A fitted model's guesses (not simulated directly)

Calculations on Sn3Te2S (space group Pnma) with ML-r2SCAN+rVV10 yield a magnetic moment of 0.000 μB per atom.